Estimated by a model fitted to DFT

[ML-HSE06] aluminum nitride, interstitial Co paired with Al-site Li (remark: shallow levels aren't counted): (+/0) charge transition level above the VBM = 1.51 eV
[ML-predicted HSE06] monoclinic ordered Hf₀.₅Zr₀.₅O₂ in Pc, #7, Zr-site Y paired with O-site S, ordered alloy structure (remark: shallow levels aren't counted): (+/−) charge transition level below the CBM = 3.29 eV
[ML-estimated HSE06] bulk 2H-molybdenum disulfide, interstitial Bi (Biᵢ) diffusion, singly negative: migration barrier = 1.26 eV
[surrogate HSE06] β-silicon nitride, Si-site Zn paired with Si-site Sb (remark: shallow levels aren't counted): (+/0) charge transition level above the VBM = 0.21 eV
[ML-estimated HSE06] rutile TiO2 in P42/mnm, Fe on Ti's site next to Li on Ti's site (remark: shallow levels aren't counted): (0/−) charge transition level above the VBM = 0.73 eV
[ML-HSE06] Ga2O3 in C2/m, vanadium migration by the interstitial mechanism, β-phase, charge +5: migration barrier = 1.4 eV
[estimated r²SCAN] indium phosphide, interstitial Ni (Niᵢ) diffusion, singly positive: migration barrier = 0.51 eV
[ML-estimated HSE06] orthorhombic hafnium oxide in Pca2₁, #29, interstitial Ni paired with interstitial Li: binding energy ((Liᵢ-Niᵢ)[2+] from Liᵢ[+] + Niᵢ[+], positive if bound) = -0.07 eV
[estimated HSE06] 4H-silicon carbide, C-site S paired with C-site Cl: binding energy ((Cl(C)-S(C))[4+] from Cl(C)[2+] + S(C)[2+], positive if bound) = -1.61 eV
[ML-predicted HSE06] wurtzite beryllium oxide, interstitial Cu paired with Be-site Cd: binding energy ((Cd(Be)-Cuᵢ)[−] from Cd(Be)[0] + Cuᵢ[−], positive if bound) = 1.44 eV
[surrogate HSE06] quartz (silica) in P3₂21, #154, O-site F paired with Si-site Ag: binding energy ((Ag(Si)-F(O))[+] from Ag(Si)[0] + F(O)[+], positive if bound) = 2.06 eV
[ML-estimated HSE06] sapphire (alumina), Al-site Fe paired with Al-site B (remark: shallow levels aren't counted): (0/−) charge transition level above the VBM = 4.18 eV